Estimates for ideal, clean interfaces

Crystal	Theory	Remark	Work of separation W_sep [J/m²]
cubic La(110)/HfSiO₄(100) stack	ML-r²SCAN+rVV10	this method failed a lab check: work of separation	1.16
R-3m Sb(0001) on Pnnm Pd2B(101)	ML-r²SCAN+rVV10	-	1.26
Mo₅Si₃(100)/Nd₂O₂S(0001) stack	ML-r²SCAN+rVV10	this method failed a lab check: work of separation	1.46
TaN(101̄0) [P6̄2m]/cubic La(100) stack	ML-r²SCAN+rVV10	-	3.44